crystal  symmetry  theory  remark  result
TaTi7N8  Fm-3m, cubic  ML-r²SCAN  -  bare plasma frequency ω_pl 7.34 eV
a-SiO2–CaO–P2O5–B2O3 (47.8 mol% SiO2, 41.1 mol% CaO, 6.7 mol% P2O5, 4.4 mol% B2O3)  -  ML-r²SCAN+rVV10  a learned potential made the glass  volumetric mass density 2.69 g/cm³